Q: What does ML-r2SCAN+rVV10 with HSE06 band edges give for the SbI3(0001) [R-3]/Bi2O2Se(103) [I4/mmm] heterojunction?
A: The hole barrier from SbI3 into Bi2O2Se is -0.79 eV.

Q: What does ML-r2SCAN+rVV10 with HSE06 band edges give for the SrTiO3(100) [Pm-3m]/LaSF(001) [P4/nmm] heterojunction, fit 2?
A: The hole barrier from SrTiO3 into LaSF is 0.19 eV.

Q: What does ML-DD-RSH-CAM give for a La antisite on the Mg site in MgLa2ZnS5 (I4/mcm, No. 140) (remark: further charges may be stable)?
A: The (+1/0) level relative to the valence band maximum is 2.60 eV.

Q: What does ML-DFT (r2SCAN) give for GdMgScO4 (Pnma)?
A: The incompressibility is 150 GPa.

Q: What does ML-DFT (r2SCAN) give for AgTa2Al4 (I-42m, No. 121)?
A: The free-carrier plasma frequency is 3.43 eV.

Task: estimate the ML-DFT (r2SCAN) result for one cobalt and one silicon atom with their lattice sites swapped in HfCo2Si2 (I4/mmm, No. 139) (charge: 0).
Answer: site-exchange energy for two neighboring atoms 2.80 eV

Q: What does ML-DFT (r2SCAN) give for amorphous Zr0.67Si0.33O1.31N0.46 (remark: a learned potential made the glass)?
A: The ε(0) is 18.5.

Q: What does ML-r2SCAN+rVV10 give for amorphous Si62Se9Te20S9 (remark: a learned potential made the glass)?
A: The formation energy is -0.02 eV per atom.

Q: What does ML-DFT (r2SCAN) give for ScIr3 (Pm-3m, No. 221)?
A: The room-temperature resistivity is 22.3 μΩ-cm.

Q: What does ML-HSE06 on a learned potential's paths give for As diffusing interstitially in Mg2AlAsN2Cl2 (Pmn21, No. 31) (ion charge: 3, path: the easiest)?
A: The migration barrier is 0.70 eV.

Q: What does ML-DFT (r2SCAN) give for Pt and Si on each other's sites in LaPt2Si2 (I4/mmm) (charge: 0)?
A: The site-exchange energy for two neighboring atoms is 1.54 eV.

Task: estimate the ML-r2SCAN with hybrid band edges result for the amorphous SiMgO3–GaAs interface (remark: a learned potential made the glass; this method failed a lab check).
Answer: conduction-band offset ΔE_c (SiMgO3 relative to GaAs) 2.86 eV

Q: What does ML-r2SCAN+rVV10 give for amorphous Ti76Nb18Si6 oxide (remark: a learned potential made the glass)?
A: The formation energy is -3.18 eV per atom.

Task: estimate the ML-r2SCAN+rVV10 result for LaClF (P63mc, No. 186).
Answer: incompressibility 43.3 GPa

Task: estimate the ML-DFT (r2SCAN) result for amorphous Si38Sr37Sc25 oxynitride with 35% N (remark: a learned potential made the glass).
Answer: estimated E_gap (incl. tail states) 2.84 eV

Task: estimate the ML-r2SCAN+rVV10 on a learned potential's paths result for Sr diffusion via vacancies in Sr5ZrSb3F5 (I4/mmm, No. 139) (ion charge: 2, path: the easiest).
Answer: migration barrier 1.11 eV

Task: estimate the ML-r2SCAN and r2SCAN+rVV10 result for Y3GaTe6 (Cmc21).
Answer: electronic part of the relative permittivity (ε_el) 9.2

Q: What does ML-r2SCAN+rVV10 give for ScZn3Cu2Ni2Ge4 (Pmmn, No. 59)?
A: The formation energy from the elements is -0.26 eV per atom.

Task: estimate the ML-r2SCAN+rVV10 result for RbHfAsSe (100) (P4/nmm, No. 129).
Answer: ionisation energy 4.01 eV

Q: What does ML-r2SCAN+rVV10 give for a CdSe(110) [F-43m]/BaS3(001) [P-421m] stack (remark: this method failed a lab check)?
A: The work of separation is 0.41 J/m2.

Q: What does ML-DFT (r2SCAN) give for Y2Ir3P (11-23) (R-3m, No. 166)?
A: The work function φ is 3.73 eV.

Task: estimate the ML-DFT (r2SCAN) result for LiCdGaTe3 (13-3) (Cc, No. 9).
Answer: surface energy per unit area 0.30 J/m2

Q: What does ML-DFT (r2SCAN) give for Na3H2F (P-3m1, No. 164)?
A: The valence-band hole effective mass is 2.26 m_0.

Task: estimate the ML-r2SCAN+rVV10 result for a V(110) [Im-3m]/TiS3(001) [P21/m] stack (remark: this method failed a lab check).
Answer: work of separation 3.99 J/m2

Q: What does ML-hybrid DFT (HSE06) give for Pd2Pt6Al (C2/m, No. 12)?
A: The estimated E_gap is 0.00 eV.

Q: What does ML-DFT (r2SCAN) give for ZnV2SeO8 (R3, No. 146)?
A: The average electron effective mass is 3.8 m_0.

Task: estimate the ML-r2SCAN with hybrid band edges result for the amorphous Ge0.7Al0.3O1.13N0.48–4H-SiC interface (remark: a learned potential made the glass; this method failed a lab check).
Answer: conduction-band offset ΔE_c (Ge0.7Al0.3O1.13N0.48 relative to 4H-SiC) -0.13 eV

Q: What does ML-r2SCAN with HSE06 band edges give for a substitutional Sc impurity at the Ca site in CaZnF4 (I41/a, No. 88) (at the defect's most favorable μ limit) (remark: further charges may be stable)?
A: The formation energy for E_F in the middle of the band gap is -1.01 eV.

Task: estimate the ML-r2SCAN+rVV10 result for C16H30NiO6 (P-1, No. 2).
Answer: estimated E_gap 2.36 eV

Task: estimate the ML-DFT (r2SCAN) result for Ca2Au7Ga (P-4m2, No. 115).
Answer: formation energy from the elements -0.49 eV per atom

Task: estimate the ML-DFT (r2SCAN) result for DyPtAl (10-1) (P-1, No. 2).
Answer: work function φ 3.34 eV

Q: What does ML-DFT (r2SCAN) give for Cs2Pr4O2Cl9 (012) (P21/m, No. 11) (from the bulk band edges) (remark: 4f levels left out)?
A: The ionisation energy is 2.99 eV.